Estimated by a model fitted to DFT

2H-MoS2 (space group P63/mmc), nearest-neighbor pair of a H atom at an interstitial site and substitutional B on the Mo sublattice; ML-estimated HSE06; binding energy of the pair in charge state -1 1.94 eV
wurtzite AlN, interstitial vanadium next to a Si dopant on an Al site; ML-predicted HSE; pairing energy (positive means attraction) for Si_Al (q = +1) + vanadium_i (q = -1) ⇌ (Si_Al–vanadium_i) (q = 0) 1.29 eV
sinoite (Si2N2O), Ca at a site normally held by Si with a single N vacancy as its nearest neighbour; ML-HSE06; pair binding energy at total charge -2 1.84 eV
C (space group Fd-3m), one Bi atom in place of a host C atom next to substitutional Ge on the C site; estimated HSE06; pair binding energy (Bi_C(0) + Ge_C(0) → Bi_C–Ge_C(0)) -1.64 eV
HfZrO4 (space group Pc), Zn atom occupying a Hf site beside an Al_Hf substitution, an ordered alloy; ML-estimated HSE06; binding energy (positive if they attract) (Al_Hf(-1) + Zn_Hf(-2) → Al_Hf–Zn_Hf(-3)) 0.03 eV
rutile TiO2, N on O's site next to Sn on Ti's site; ML-predicted HSE06; binding energy (positive if they attract) (N_O(-1) + Sn_Ti(0) → N_O–Sn_Ti(-1)) -0.05 eV
rutile SnO2, complex of a F_O substitution and Li in place of one Sn atom; estimated HSE06; energy gain upon F_O(+1) + Li_Sn(+1) → F_O–Li_Sn(+2) 0.65 eV
CuAu-I ordered InGaAs2 (space group P-4m2), complex of Be replacing a Ga atom and a N_i interstitial, an ordered alloy; surrogate HSE06; charge-neutral pair binding energy 1.19 eV
diamond cubic Si, 1NN complex of the Al_Si substitutional defect with the Au-on-Si substitution; ML-predicted HSE06; fixed-charge binding energy (q = -2) 0.31 eV
zinc-blende GaP, Mg substituting for Ga paired with the P vacancy; surrogate HSE06; binding energy with pair and constituents neutral 2.3 eV
hexagonal La2O3, complex of a Be atom occupying a La site and an O vacancy; ML-HSE06; binding energy (positive if they attract) (Be_La(-1) + v_O(+2) → Be_La–v_O(+1)) 0.95 eV
4H-SiC, C vacancy paired with a Cl_i interstitial; ML-predicted HSE06; binding energy for all-neutral constituents 4.33 eV